# Approximate values from a learned model for materials that may not exist

CsInGaP7 [Pmc21]
functional: ML-r2SCAN+rVV10
bulk modulus B: 36.9 GPa

monolayer ZrNCl on Ag(111)
functional: ML-r2SCAN+rVV10
energy per unit area to separate the interface into unrelaxed slabs: 0.42 J/m^2

As5Pt9AuSe8 [Pnnm]
functional: ML-r2SCAN meta-GGA
Drude plasma frequency: 2.09 eV

CaBi4O9 [P2/c]
functional: ML-r2SCAN+rVV10
predicted electronic band gap: 1.49 eV

SrPd2Zn4 [P42/mnm]
functional: ML-r2SCAN meta-GGA
formation energy from the elements: -0.49 eV/atom

Fe3P6RuRh [I4mm]
functional: ML-r2SCAN meta-GGA
bulk modulus B: 211 GPa

MgZr2O5 [Cmcm]
functional: ML-r2SCAN meta-GGA
electronic contribution to the dielectric constant: 3.69

TiW(100) (Fd-3m) [bcc (100)] deposited on MgF2(110) (P42/mnm), lattice match 4
functional: ML-r2SCAN+rVV10 with HSE06 band edges
remark: this method failed a lab check
n-type Schottky barrier: 2.12 eV